Approximate values from a learned model.

We ran ML-r²SCAN+rVV10 with HSE06 band edges on tetragonal ZnF2(101) grown on rhombohedral BiAlO3(11-20) and found that its valence offset (film less substrate) is -1.83 eV.
We ran ML-r²SCAN+rVV10 with HSE06 band edges on B3 AlSb(110) grown on monoclinic In2Ge2O7(010), coincidence cell 2 and found that its valence offset (film less substrate) is 3.49 eV.
We ran ML-r²SCAN+rVV10 with HSE06 band edges on P-3m1 La2O2S(0001) on R-3m Cs2O(0001) and found that its valence offset (film less substrate) is -2.89 eV.
We ran ML-r²SCAN+rVV10 with HSE06 band edges on cubic RbCl(100) grown on cubic ZrO2(110) and found that its valence offset (film less substrate) is -1.29 eV.